Output of a DFT surrogate for known or invented materials:

With ML-r2SCAN+rVV10 shifted to the HSE06 gap, we obtain for Rb2ReBr5Cl (I4mm) an optical birefringence (λ → ∞) of 0.044.

With ML-DFT-r2SCAN, we obtain for Gd1 Hf6 O16 V1 (#1) a maximum magnetic moment on an individual atom of 6.9 μ_B.

Calculations on Ag6 Pd1 Sr1 (#123) with ML-DFT-r2SCAN yield an imaginary dielectric function ε$_2$ (interband only) at 3 eV of 4.64.

Calculations on Bi1 Ni3 Se2 Y6 (#12) with ML-r2SCAN+rVV10 yield a volume-normalised absorption cross-section of a small spherical particle in water over 400–700 nm of 16.7 μm²/μm³.

With ML-DFT-r2SCAN, we obtain for Ba6 Be4 Mg4 P7 Sb1 (#13) an ionic dielectric constant of 8.4.

Calculations on Zr10Ti5Al4B8N3 (R-3m) with ML-DFT-r2SCAN yield an average phonon wavenumber of 336 cm-1.

With ML-DFT-r2SCAN, we obtain for Ru4PtAl5 (P4/mmm) a Debye sound velocity v$_D$ of 3.93 km s⁻¹.

Calculations on Ra4Si3GeSe12 (C2/c) (at 300 K) with ML-r2SCAN+rVV10 yield a frequency at which the normalised accumulated lattice thermal conductivity reaches 90% of 67.2 cm-1.